Surrogate-model predictions

According to ML-predicted r2SCAN+rVV10, Im-3m W(110) on P42/mnm MgSb2O6(001) (remark: this method failed a lab check: work of separation) has a work of interfacial separation of 4.31 J/m².